Rough figures, taken from calculations and perturbed at random.

At the approximate DFT-r2SCAN level, the E(d = 4.56 Å) − E(nearest pair) for q = -4 (lowest found) for a strontium–calcium defect pair (Sr_Zr–Ca_Zr) in m-ZrO2 is about -0.17 eV.
Based on approximate DFT-r2SCAN, the E(d = 3.85 Å) − E(nearest pair) for q = 0 (lowest found) for a germanium–carbon defect pair (Ge_Si–C_Si) in Si is estimated at about -0.31 eV.
The approximate DFT-r2SCAN value of the E(d = 5.02 Å) − E(nearest pair) for q = +1 (lowest found) for a hafnium–fluorine defect pair (Hf_Zr–F_O) in m-ZrO2 is about 0.10 eV.
The approximate DFT-r2SCAN E(d = 4.41 Å) − E(nearest pair) for q = -3 (lowest found) for a vacancy–fluorine defect pair (V_Ge–F_O) in rutile GeO2 (remark: F_O–v_Ge can rearrange into a lower defect) is about 1.2 eV.
Property: E(d = 3.74 Å) − E(nearest pair) for q = -1 (lowest found); system: a beryllium–arsenic defect pair (Be_Ga–As_N) in GaN (remark: As_N–Be_Ga can rearrange into a lower defect); approximate DFT-r2SCAN value: 0.4 eV.
Based on approximate DFT-r2SCAN, the E(d = 4.28 Å) − E(nearest pair) for q = +2 (lowest found) for a vacancy–titanium defect pair (V_O–Ti_Hf) in monoclinic HfO2 is estimated at 0.56 eV.
Result for a vacancy–nitrogen defect pair (V_O–N_O) in rutile SnO2 (P4_2/mnm, tetragonal), approximate DFT-r2SCAN level, E(d = 4.76 Å) − E(nearest pair) for q = +1 (lowest found): about 0.8 eV.
Method: approximate DFT-r2SCAN; property: E(d = 3.64 Å) − E(nearest pair) for q = +2 (lowest found); structure: a hafnium–fluorine defect pair (Hf_Ga–F_O) in beta-Ga2O3 (C2/m, monoclinic); value: -0.20 eV.
